Machine-learning estimates, not calculations

Formula  Space group  Case  Functional  Remark  Result
monoclinic HfO₂  P2₁/c, monoclinic  Niᵢ diffusion, q = +1  estimated DFT-r2SCAN  -  migration barrier 2.64 eV
3C-SiC  -  Mg-Zr pair (Mg_C–Zr_Si)  surrogate DFT-HSE06  shallow levels aren't counted  trap level Et − Ev (0/+) 0.9 eV
theta-Al₂O₃  -  P-Ni pair (P_Al–Niᵢ)  surrogate DFT-HSE06  shallow levels aren't counted  trap level Et − Ev (4-/2-) 6.53 eV
alpha-quartz SiO₂  P3₂21, trigonal  Li-Li pair (Li_Si–Li_Si)  ML-DFT-HSE06  shallow levels aren't counted  trap level Et − Ev (-/0) 2.68 eV
monoclinic ZrO₂  -  Ge-W pair (Ge_Zr–W_Zr)  ML-DFT-HSE06  -  binding energy of the complex (isolated defects minus complex) for Fermi level at the host's own trapped hole's level 0.06 eV
diamond cubic Si  Fd-3m, cubic  Sb-Na pair (Sb_Si–Naᵢ)  ML-DFT-HSE06  shallow levels aren't counted  trap level Et − Ev (0/2+) 0.98 eV